Rough figures, taken from calculations and perturbed at random.

We consider the (Al_{Zn}–Hᵢ) defect complex in zinc-blende ZnTe, for which the approximate DFT-HSE06 binding energy of the complex (neutral pair from neutral constituents, energy released on pairing) is about 2.41 eV.
Approximate DFT-HSE06 puts the change in the band offsets of Al₀.₂₅Ga₀.₇₅N relative to GaN for As replacing N at the interface between Al₀.₂₅Ga₀.₇₅N and the GaN(0001) substrate (2.85×10¹⁴/cm²) at -0.2 eV.
In this work, the barrier to long-range migration in three dimensions for interstitial Ta diffusion in bixbyite Y₂O₃ (charge state +5) (remark: r2SCAN's barrier changed by -0.42 eV from the smaller supercell to the larger, so it may not be converged in the cell's size; In r2SCAN a form with the displaced host atom further from the guest, or the host further rearranged, lies up to 0.8 eV below the lowest compact form) at the approximate DFT-HSE06 level is about 1.92 eV.
The approximate DFT-HSE06 prediction for the binding energy of the complex (EF at midgap, energy released on pairing) of the (B_{C}–B_{C}) defect complex in diamond (C) is about -2.16 eV.
Here the Ev(PtSe₂) - Ev(BiITe) for 1L-BiITe/1L-PtSe₂ (remark: this method failed a lab check: barrier for holes) is given by approximate r2SCAN+rVV10 with HSE06 band edges as 0.3 eV.
Next is orthorhombic InS(010) with a tetragonal PaAs₂(101) overlayer (remark: this method failed a lab check: a barrier's change between two metals on one substrate), where approximate r2SCAN+rVV10 with HSE06 band edges puts the Schottky barrier Φn at about 0.93 eV.
Checked the approximate HSE06+SOC Ec(Al₀.₄₃₇₅Ga₀.₅₆₂₅N) - Ec(GaN) for the interface of GaN with Al₀.₄₃₇₅Ga₀.₅₆₂₅N, (0001) orientation, at the in-plane lattice constant of AlN and got about 0.6 eV.
Approximate r2SCAN+rVV10 with HSE06 band edges puts the Ec(CsAu) - Ec(AgAlS₂) for Pm-3m CsAu(110) on I-42d AgAlS2(101) at about -1.7 eV.
Going by approximate DFT-r2SCAN, the energy of the highest-lying transition state in which the impurity atom moves for the B–vacancy pair moving on the Ge sublattice in diamond-cubic Ge (charge state -1) (remark: At the lowest form or the saddle a carrier is only weakly bound, and spreads over much of the supercell) should be 1.62 eV.
For the band offset shift (Si₀.₅Ge₀.₅ − Si) of a substitutional Sn impurity (Ge or Si site) at the Si₀.₅Ge₀.₅-on-Si(110) interface (0.6×10¹⁴/cm²) (remark: the alloy is an ordered stand-in), approximate DFT-r2SCAN yields about 0.0 eV.
In the case of amorphous LaYO₃/InGaAs₂ (remark: a learned potential made the glass; this method failed its lab check), the valence-band offset ΔEv (barrier for holes) from approximate r2SCAN with hybrid band edges is about 2.38 eV.
Next is a substitutional phosphorus impurity at the a-Ti₀.₃₃(Si,Ge)0.67-on-Si₀.₅Ge₀.₅ contact (sample 2, atomic plane 5, Si site 1, first shell of 2 Ge and 2 Si), where approximate HSE06 (Ansatz, unrelaxed) puts the electron barrier height shift at about -1.32 eV.
Here the (-2/0) level relative to the valence band maximum for the (C_{Si}–Ge_{Si}) defect complex in α-quartz SiO₂ (remark: the host may rearrange around C_Si–Ge_Si(-2)) is given by approximate PBE0 as 7.2 eV.
For the Sn–vacancy pair moving on the Ge sublattice in diamond-cubic Ge (charge state -1, unpaired electrons: 1) (remark: At the lowest form or the saddle a carrier is only weakly bound, and spreads over much of the supercell; The program warned of excitonic_instability at the lowest form or on the highest hop, so an electronic state may not be the lowest), the barrier to long-range migration in three dimensions expected from approximate DFT-HSE06 is 0.91 eV.
According to approximate DFT-HSE06, the binding energy of the complex (EF at the VBM, energy released on pairing) for the (F_{N}–Zn_{Ga}) defect complex in α-GaN equals 1.25 eV.
For the interface of In₀.₁₈₇₅Ga₀.₈₁₂₅As₀.₆₈₇₅Sb₀.₃₁₂₅ with AlAs₀.₆₈₇₅Sb₀.₃₁₂₅, (001) orientation, at the in-plane lattice constant of AlAs₀.₆₈₇₅Sb₀.₃₁₂₅, the Ev(In₀.₁₈₇₅Ga₀.₈₁₂₅As₀.₆₈₇₅Sb₀.₃₁₂₅) - Ev(AlAs₀.₆₈₇₅Sb₀.₃₁₂₅) expected from approximate HSE06+SOC is about 0.6 eV.
[approximate DFT-r2SCAN] The diffusion activation energy Q for the vanadium–vacancy pair moving on the Co sublattice in hcp Co is about 3.12 eV.
The approximate DFT-r2SCAN number for the energy of the highest-lying transition state in which the impurity atom moves of the Fe–vacancy pair moving on the B sublattice in zinc-blende BAs (charge state -3, unpaired electrons: 1) (remark: If the spin changes on the way, to 3 unpaired electrons, the barrier in r2SCAN could be as low as 2.51 eV; In HSE06 the form with 3 unpaired electrons is 0.38 eV lower, and its own barrier is 2.86 eV; In r2SCAN, in the smaller cell, this record's own spin lies at only 2.30 eV at the highest saddle of the path with 3 unpaired electrons) is about 1.20 eV.
